Q: What does ML-r²SCAN with HSE06's shift give for amorphous As37Ge22Se27Te14 (remark: a learned potential made the glass; this method failed a lab check)?
A: The predicted optical band gap (Tauc) is 0.93 eV.

Q: What does ML-r²SCAN+rVV10 give for AgSn2P3 (Pnma)?
A: The formation enthalpy is 0.00 eV atom⁻¹.